1. Ag₂Sn in C2/m: ML-r2SCAN ħω_p (intraband, unscreened) 7.01 eV
2. La10V5In2Ru4Rh in P2/m: ML-r2SCAN reflectance at the local minimum of the reflection spectrum 51.7 %
3. Sr₃Al₂P₄ in C2/c, O_{P} center, under the most favorable growth conditions for the defect: ML-r²SCAN with HSE06 band edges (remark: further charges may be stable) formation energy at the VBM for charge state +1 0.07 eV
4. Ag2CdNi3Ga2S8 in P1, at 300 K: ML-r2SCAN LTC along the c-axis 1.54 W/mK
5. Cs₂La₂SnSe₆ in C2/m: ML-r²SCAN with spin–orbit coupling valence-band linear Rashba/Dresselhaus spin-splitting coefficient 0.0000 eV Å
6. Ba₂Pd₆BSb in Cmmm: ML-r2SCAN elastic stiffness C66 22.7 GPa
7. Ag₄NiLi₅ in P4/mmm: ML-r2SCAN width of the photon-energy range with hyperbolic dispersion 0.000 eV
8. Ba₂La₆Y₄Bi₃Pt₆ in I4̄m2: ML-r2SCAN electronic density of states at the Fermi level N(EF) 0.676 per eV per atom